Surrogate-model predictions

ML-estimated HSE06 run on monoclinic HfO2 (P21/c), P_Hf-Ti_Hf pair (remark: shallow levels aren't counted) finished: transition level below conduction band (+2/+1) = 5.28 eV